Rough figures, taken from calculations and perturbed at random.

Approximate r2SCAN predicts the energy relative to the main interface site (in place of Ge, in the interior of Si0.5Ge0.5) for the Si0.5Ge0.5/Si(110) heterojunction with S on an interfacial Ge or Si site (2D concentration of 1.19×10¹⁴ atoms per cm²) (remark: the alloy is an ordered stand-in) to be about -0.07 eV.
When LaScO3/LaAl0.5In0.5O3 on LaAl0.5In0.5O3(001) (remark: this method failed a lab check: barrier for electrons) is treated with approximate dielectric-dependent hybrid with spin–orbit coupling, the electron barrier from the first layer into the second is about -0.22 eV.
Our approximate HSE06 estimate of the migration barrier (within the (0 0 1) plane) for the B–vacancy pair moving on the Y sublattice in F1 O1 Y1 (R-3m, rhombohedral, triply negative) (remark: The lowest form's or the saddle's largest moves, in the smaller cell and then in HSE06, add up to over 0.8 Å, so HSE06's value is less sure) is 2.70 eV.
Entry for InGaP (37.5% In)/In0.0625Al0.375Ga0.5625As, (001) orientation, at the in-plane lattice constant of GaAs: approximate HSE06 with spin–orbit coupling electron barrier from the first layer into the second = about 0.00 eV.
We report the approximate HSE06 metastable transition level above valence band (0/-1) for the Ga-C pair (GaHf–CO) in Hf1 O4 Zr1 (Pc, ordered alloy structure) as about 3.86 eV.
In approximate r2SCAN, the segregation energy (from the interior of GaAs) associated with Zn in place of Al or Ga at the interface of Al0.5Ga0.5As on GaAs(001) (1.56×10¹⁴ per cm²) is about 0.1 eV.
Checked the approximate HSE06 binding energy (positive if they attract) (between neutral defects) for C on As's site next to interstitial H in zinc-blende GaAs (F-43m) and got about 2.6 eV.
The approximate r2SCAN prediction for the migration barrier (in all three dimensions) of the Cl–vacancy pair moving on the Te sublattice in Te1 Zn1 (F-43m, zinc-blende, singly positive) is about 1.87 eV.
Checked the approximate r2SCAN (VASP, relaxed) shift of the electron barrier for silicon contacted by amorphous Ti0.50Si0.50 (sample 10) with In in place of Si at site 2 of plane 2 (4 neighboring Si atoms) and got about 0.3 eV.
The binding energy (positive if they attract) (Fermi level at mid-gap) for the Sn-Sn pair (SnSi–SnSi) in α-quartz SiO2 (P3221), according to approximate HSE06, is 0.01 eV.
Density functional theory with approximate r2SCAN puts the segregation energy (from the interior of GaAs) for the Al0.5Ga0.5As/GaAs(001) heterojunction with an interfacial P_As defect (2D concentration of 0.78×10¹⁴ atoms per cm²) at about -0.08 eV.
